Properties predicted by machine learning for real and hypothetical materials (not simulated directly)

When Pd(111)/single-layer ZrS₃ is calculated with ML-r2SCAN+rVV10, the W_ad (unrelaxed) is 1.81 J/m2.
When Co(0001)/single-layer GaSe is calculated with ML-r2SCAN+rVV10, the W_ad (unrelaxed) is 0.81 J/m2.
When monolayer ZrS2 on Mo(110) is calculated with ML-r2SCAN+rVV10, the W_ad (unrelaxed) is 2.50 J/m2.
When monolayer GaS on Ti(0001) is calculated with ML-r2SCAN+rVV10, the W_ad (unrelaxed) is 5.99 J/m2.